Surrogate-model predictions

| compound | method | remark | interfacial work of separation [J/m²] |
|---|---|---|---|
| hcp Os(101̄0) deposited on tetragonal LuPO₄(100) | ML-r²SCAN+rVV10 | this method failed a lab check: work of separation | 0.9 |
| C15 YRh₂(100) deposited on hexagonal HfB₂(112̄0) | ML-r²SCAN+rVV10 | - | 4.4 |